These calculated values have been blurred a little, so none is exact

Task: estimate the approximate HSE06 result for the W_Hf-O_i pair in baddeleyite-type HfO2 (remark: W_Hf–O_i(+2) is lower with its parts further apart).
Answer: thermodynamic charge transition level (+3/+2) from the valence band 0.16 eV

Task: estimate the approximate HSE06 result for the F_i defect and P substituting for C on neighbouring sites in 4H-SiC (P63mc).
Answer: binding energy (positive if they attract) (Fermi level at the conduction band's bottom) 0.42 eV

Task: estimate the approximate HSE06 result for Au on Si's site next to Sn on Si's site in diamond cubic Si (Fd-3m).
Answer: binding energy (positive if they attract) (Fermi level at the valence band's top) 0.45 eV